| compound | space group | theory | remark | result |
|---|---|---|---|---|
| interface of SrHf$_{0.5}$Ti$_{0.5}$O$_3$ with BaSnO$_3$, pseudomorphic on LaInO$_3$(001) | - | an ML model of a dielectric-dependent hybrid + SOC | this method failed a lab check | valence-band offset (SrHf$_{0.5}$Ti$_{0.5}$O$_3$ minus BaSnO$_3$) 0.36 eV |
| C$_{18}$H$_{38}$P$_4$O$_7$ | C2 | ML-HSE | - | estimated energy band gap 6.33 eV |
| In$_{0.05}$Si$_{0.5}$N$_{0.45}$ glass (density 2.811 g/cm³) | - | ML-r²SCAN | a learned potential made the glass | ε$_s$ 11.5 |
| Mg$_2$Mn$_3$O$_8$ | C2/m | ML-r2SCAN+U | - | conduction-band effective mass 2.37 mₑ |
| interface of BaSn$_{0.75}$Ti$_{0.25}$O$_3$ with LaLuO$_3$, pseudomorphic on Ba$_{0.5}$Pb$_{0.5}$Zr$_{0.5}$Sn$_{0.5}$O$_3$(001) | - | an ML model of a dielectric-dependent hybrid + SOC | this method failed a lab check | conduction-band offset (LaLuO$_3$ minus BaSn$_{0.75}$Ti$_{0.25}$O$_3$) 3.05 eV |
| (001)-oriented Ti$_{24}$HfO$_{47}$ surface | P1 | ML-r²SCAN | - | surface formation energy 1.06 J m-2 |
| Si–B–C–H glass (6 at.% Si, 31 at.% B, 42 at.% C and 21 at.% H, density 1.457 g/cm³) | - | ML-r2SCAN+rVV10 | a learned potential made the glass | energy of formation 0.29 eV per atom |
| RuO$_2$ (100) on Sr$_3$SiO$_5$ (100) | - | ML-r2SCAN+rVV10 with HSE06 band edges | this method failed a lab check | Schottky barrier height for electrons 4.14 eV |